* AlGaAs (Al fraction 0.375)–Al$_{0.0625}$Ga$_{0.9375}$As$_{0.6875}$P$_{0.3125}$ heterointerface, strained to GaAs (001): ML-HSE06 + SOC (remark: this method failed a lab check) conduction band offset E$_c$(second layer) − E$_c$(first layer) -0.11 eV
* Al$_{0.625}$Ga$_{0.375}$As$_{0.9375}$Sb$_{0.0625}$–Hg$_{0.125}$Cd$_{0.3125}$Mg$_{0.5625}$S heterointerface, strained to Ge (001): ML-HSE06 + SOC (remark: this method failed a lab check) conduction band offset E$_c$(second layer) − E$_c$(first layer) -0.67 eV
* SiSn (Sn fraction 0.0625)–SiGe (Ge fraction 0.4375) heterointerface, strained to Si$_{0.5}$Ge$_{0.5}$ (001): ML-HSE06 + SOC (remark: this method failed a lab check) conduction band offset E$_c$(second layer) − E$_c$(first layer) 0.25 eV
* Al$_{0.625}$Ga$_{0.375}$As$_{0.125}$Sb$_{0.875}$–AlGaSb (Al fraction 0.5) heterointerface, strained to In$_{0.875}$Ga$_{0.125}$As (110): ML-HSE06 + SOC (remark: this method failed a lab check) conduction band offset E$_c$(second layer) − E$_c$(first layer) -0.07 eV
* InGaAs (In fraction 0.4375)–CdS heterointerface, strained to InP (001): ML-HSE06 + SOC (remark: this method failed a lab check) conduction band offset E$_c$(second layer) − E$_c$(first layer) 0.06 eV
* Ge/In0.4375Al0.5625As on GaP(001): ML-HSE06 + SOC (remark: this method failed a lab check) conduction band offset E$_c$(second layer) − E$_c$(first layer) -0.20 eV
* AlGaAs (Al fraction 0.125)–InAlP (In fraction 0.75) heterointerface, strained to InP (001): ML-HSE06 + SOC (remark: this method failed a lab check) conduction band offset E$_c$(second layer) − E$_c$(first layer) 0.32 eV
* AlAsP (P fraction 0.625)–InAlP (In fraction 0.0625) heterointerface, strained to In$_{0.4375}$Al$_{0.5625}$As$_{0.4375}$P$_{0.5625}$ (001): ML-HSE06 + SOC (remark: this method failed a lab check) conduction band offset E$_c$(second layer) − E$_c$(first layer) -0.07 eV
* GaAs0.25Sb0.75/AlAs0.25Sb0.75 on AlAs(001): ML-HSE06 + SOC (remark: this method failed a lab check) conduction band offset E$_c$(second layer) − E$_c$(first layer) -0.22 eV
* Si0.03125Ge0.96875/GaAs0.625P0.375 on Si0.125Ge0.875(001): ML-HSE06 + SOC (remark: this method failed a lab check) conduction band offset E$_c$(second layer) − E$_c$(first layer) 0.15 eV
* In0.5Ga0.5Sb/In0.0625Al0.9375As on InP(001): ML-HSE06 + SOC (remark: this method failed a lab check) conduction band offset E$_c$(second layer) − E$_c$(first layer) 0.05 eV
* CdSTe (Te fraction 0.6875)–AlGaSb (Al fraction 0.9375) heterointerface, strained to In$_{0.0625}$Al$_{0.9375}$Sb (001): ML-HSE06 + SOC (remark: this method failed a lab check) conduction band offset E$_c$(second layer) − E$_c$(first layer) 0.91 eV